# Estimates from a network trained on simulations for known or invented materials (not first-principles results)

* monolayer antimonene on Nb2CS2: ML-r2SCAN+rVV10 unrelaxed work of separation 0.30 J/m²
* Sr$_{2}$CrO$_{3}$Br in P4/nmm: ML-r2SCAN+U estimated band gap 2.54 eV
* Fr$_{2}$PuF$_{6}$ in P$\bar{3}$m1: ML-r²SCAN estimated band gap 1.57 eV
* AsSbGeO$_{6}$(110) surface in P4$_{2}$nm: ML-r²SCAN surface energy 0.35 J/m2
* glassy Y$_{0.42}$N$_{0.52}$H$_{0.06}$ (2.849 g/cm3): ML-r2SCAN+rVV10 (remark: a learned potential made the glass) Young's modulus 158 GPa
* Bi in R$\bar{3}$m, aluminum dissolved at low concentration: ML-r2SCAN+rVV10 heat of solution from its element 0.83 eV
* AgPtSeO$_{6}$(001) surface in C2/c, from the bulk band edges: ML-r²SCAN ionization potential 6.43 eV
* NbSi2 on InAlP2(001): ML-r2SCAN with HSE06 band edges (remark: this method failed a lab check) electron barrier 1.07 eV